Estimated by a model fitted to DFT

Compound	System	Method	Remark	Ε(+2/+1) − E_V [eV]
monoclinic HfO2	one Nb atom in place of a host Hf atom in the first coordination shell of a single Ta atom replacing Hf	ML-estimated HSE06	shallow levels aren't counted	3.55